Estimates from a network trained on simulations for known or invented materials (not first-principles results):

According to ML-r2SCAN, Ca1 La8 Rh4 (space group C2/m) has a calculated density of 5.82 g/cc.
According to ML-r2SCAN, Cu4 Mg1 Sc2 Zn7 (space group Cmmm) has an RMS Fermi velocity of 5.86 ×10⁵ m/s.
According to ML-r2SCAN, BaSr2Mg2 (space group P4/mbm) has a transverse contraction ratio of 0.292.
According to ML-r2SCAN, C2 Co1 Mo9 Ti3 (space group Pmmm) has a net magnetic moment μ of 0.001 μB/atom.
According to ML-r2SCAN, Au1 Ca1 Y8 (space group I4/mmm) has a minimum Drude plasma frequency over polarization directions of 1.27 eV.
According to ML-r2SCAN+rVV10 and r2SCAN, Ba2 Ca2 O1 Sb2 (space group P6$_3$/mmc) has a mean LO phonon frequency ω$_{LO}$ of 25.0 meV.
At the ML-r2SCAN with spin–orbit coupling level, Ba4Nb2O9 (space group C2/c) shows a conduction-band spin-splitting constant α of 0.0000 eV Å.
According to ML-r2SCAN, Ge4 La1 Rh6 (space group P$\bar{6}$m2) has a product of electrical resistivity ρ and carrier mean free path λ of 22.1 ×10⁻¹⁶ Ω m².
According to ML-r2SCAN, Co1 Fe1 Mn1 Ni1 (space group P1) has a single-crystal elastic constant C33 of 301 GPa.
According to ML-r2SCAN shifted to the HSE06 gap, sodium vanadium trioxide (NaVO$_3$) (space group Cmcm) has a theoretical maximum power conversion efficiency of a 0.5 μm thick solar cell from direct absorption of 0.0 %.
According to ML-r2SCAN+rVV10, Cu1 Ge8 Sn3 Te12 (space group Cm) has an imaginary permittivity ε″ at 633 nm of 45.3.
According to ML-r2SCAN, Co3 Hf2 (space group I4/mmm) has a VLT (10 nm film) of 21.7 %.
According to ML-r2SCAN+rVV10, a film of MgO(100) on tetragonal ZrO$_2$(101) has a shortest interatomic distance across the interface of 2.04 Å.
According to ML-r2SCAN+rVV10 shifted to the HSE06 gap, Bi1 Rb1 Te2 (space group P2$_1$/c) has a RI (long-wavelength limit) of 3.12.
According to ML-r2SCAN, Ni6 P3 S2 Se1 (space group C2/m) has a minimum Drude plasma frequency over polarization directions of 2.73 eV.
According to ML-r2SCAN+rVV10, a film of MnIr(112) on NdCd(110) has a work function of the film minus that of the substrate of 0.92 eV.